{"formula": "PtCr2O8", "sg": "C2/m, monoclinic", "xc": "ML-r²SCAN and r²SCAN+rVV10", "ionic part of the relative permittivity": 2.60}
{"formula": "SnGe2N6O18", "sg": "Pmm2, orthorhombic", "xc": "ML-r²SCAN and r²SCAN+rVV10", "ionic part of the relative permittivity": 5.7}
{"formula": "BiMgLa3S7", "sg": "Aem2, orthorhombic", "xc": "ML-r²SCAN+U and HSE06", "ionic part of the relative permittivity": 17.7}
{"formula": "LiCuO2", "sg": "P21/m, monoclinic", "xc": "ML-r²SCAN and r²SCAN+rVV10", "ionic part of the relative permittivity": 5.7}